formula; space group; functional; result
Mg4ZnCd3Se8; R-3m; ML-r2SCAN+rVV10; elastic modulus (E) 96 GPa
Co2Tl2KF7; C2; ML-r2SCAN+U shifted to the HSE06 gap; estimated absorption onset energy minus bandgap 0.253 eV
MnTi2PuO6; P-1; ML-hybrid DFT (HSE06); site magnetic moment (max.) 4.5 μB
MgTaRu2; P4/mmm; ML-DFT (r2SCAN); density of states at the Fermi level 0.475 per eV per atom
VHfTe4; P2/m; ML-r2SCAN+rVV10; maximum ρλ over the transport axes 120 ×10⁻¹⁶ Ω m²
BaAg2LaIn4; R-3m; ML-DFT (r2SCAN); interband imaginary permittivity ε″ at 5 eV 5.09
Rh6Pt2AgAl3Hf8; P-3m1; ML-DFT (r2SCAN); colour parameter L* 73.2
Mo3In2Ta3; Immm; ML-DFT (r2SCAN); interband imaginary permittivity ε″ at 5 eV 14.8